Estimates, from a fitted model

For each compound: ML-estimated bulk modulus [GPa]; ML-estimated Debye temperature [kelvins]
Ga2O7SrTm2: 160, 470
S2Sb9: 39.5, 188
K0.4Na0.6AlSiO4: 58, 516
Nb0.84Zr0.16FeSb: 150, 379
CuHf1.95Mn0.05: 124, 269
Ba0.75La0.25FeO2.833: 141, 444
K6Ni2O5: 36.2, 264
CdMo2: 169, 349